# Output of a DFT surrogate for materials that may not exist (not calculations)

Mg4RhPd (P4/nbm), (211) surface
functional: an ML model of the study of adsorption in HSE06 (starting from r2SCAN's structures)
adsorption energy of OH by HSE06: -1.58 eV

Ir1 Rh2 S6(110) surface (#12)
functional: ML-RPBE
adsorption energy of H by RPBE: -0.44 eV

Mn3 Sc1 Si1(101) surface (#6)
functional: ML-RPBE
adsorption energy of OH by RPBE: -1.84 eV

Cd2 Hf2 N4 Ta3(11-20) surface (#164)
functional: ML-RPBE
adsorption energy of O by RPBE: -2.16 eV

Cr5Al3B (P63/mcm), (10-10) surface
functional: ML-RPBE
adsorption energy of H by RPBE: -0.50 eV

ZnMg2Sn (Fm-3m), (210) surface
functional: ML-RPBE
adsorption energy of O by RPBE: -1.16 eV

Co2 Cr1 O6 Sb1(10-2) surface (#4)
functional: ML-DFT (r2SCAN)
adsorption energy of C by r2SCAN: 3.73 eV

hafnium monoboride(0001) surface (#166)
functional: ML-RPBE
adsorption energy of OH by RPBE: -2.36 eV

Fe17CoTcIr (Cm), (001) surface
functional: ML-DFT (r2SCAN)
adsorption energy of S by r2SCAN: -2.62 eV

Ir1 Mg8 Rh2(20-1) surface (#12)
functional: ML-DFT (r2SCAN)
adsorption energy of O by r2SCAN: -1.58 eV

Ta2VSi2Ni3 (P63/mmc), (10-10) surface
functional: ML-RPBE
adsorption energy of C by RPBE: 1.30 eV

Ga8 Mg9 O6 Y4(10-10) surface (#194)
functional: an ML model of the study of adsorption in HSE06+D4 (starting from r2SCAN's structures)
adsorption energy of Cl by HSE06+D4: -2.67 eV

Ga3Ru2Ge3 (Cmcm), (010) surface
functional: ML-BEEF-vdW, on RPBE's structures
adsorption energy of H by BEEF-vdW: -0.08 eV

Fe2 S4 Sn1(001) surface (#91)
functional: an ML model of the study of adsorption in HSE06 (starting from r2SCAN's structures)
adsorption energy of NH3 by HSE06: -0.89 eV

Hf1 P1 Y1(001) surface (#129)
functional: an ML model of the study of adsorption in HSE06+D4 (starting from r2SCAN's structures)
adsorption energy of CO by HSE06+D4: -1.94 eV

Sc20Zr7N26 (R3m), (11-23) surface
functional: an ML model of the study of adsorption in HSE06 (starting from r2SCAN's structures)
adsorption energy of N by HSE06: 0.05 eV

Cu2 Mg1 Pt3(11-21) surface (#191)
functional: ML-DFT (r2SCAN)
adsorption energy of NH3 by r2SCAN: -1.15 eV

As1 In1 Si1(150) surface (#44)
functional: ML-RPBE
adsorption energy of H by RPBE: -0.24 eV

Cd1 Cu1 Ga1 S3(100) surface (#8)
functional: ML-RPBE
adsorption energy of H by RPBE: 0.71 eV

Ir2 Mo1 O6(0001) surface (#162)
functional: ML-RPBE
adsorption energy of O by RPBE: 0.99 eV

Si7 Ti3(510) surface (#12)
functional: an ML model of the study of adsorption in HSE06 (starting from r2SCAN+rVV10's structures)
adsorption energy of H by HSE06: -0.41 eV

Cu1 S6 Si1 Zn4(10-1) surface (#5)
functional: an ML model of the study of adsorption in HSE06 (starting from r2SCAN's structures)
adsorption energy of CO by HSE06: -0.60 eV

Cd5 Mg3 N1 Sb1(11-20) surface (#156)
functional: ML-RPBE
adsorption energy of N by RPBE: 0.72 eV

N4 O1 Sc3(201) surface (#65)
functional: ML-RPBE
adsorption energy of CO by RPBE: -0.88 eV

ordered TbZn<sub>0.5</sub>Cd<sub>0.5</sub>Au(10-11) surface (#160)
functional: ML-DFT (r2SCAN)
adsorption energy of H by r2SCAN: -0.51 eV

O6 W2 Y1(20-1) surface (#12)
functional: ML-RPBE
adsorption energy of OOH by RPBE: 2.81 eV

palladium(111) surface (#225)
functional: an ML model of the study of adsorption in HSE06+D4 (starting from r2SCAN's structures)
adsorption energy of CO by HSE06+D4: -2.20 eV

Ag2 Pd5 Sn1(114) surface (#139)
functional: ML-RPBE
adsorption energy of H by RPBE: -0.37 eV

SrRuO3 (Pnma), (013) surface
functional: an ML model of the study of adsorption in HSE06+D4 (starting from r2SCAN's structures)
adsorption energy of CO by HSE06+D4: -1.99 eV

Pt4 Zn1(100) surface (#87)
functional: ML-RPBE
adsorption energy of H by RPBE: -0.33 eV

O1 Sm1(031) surface (#59)
functional: ML-RPBE
adsorption energy of N by RPBE: -1.95 eV

MgBeSe2 (I-42d), (100) surface
functional: an ML model of the study of adsorption in HSE06 (starting from r2SCAN+rVV10's structures)
adsorption energy of H by HSE06: 1.67 eV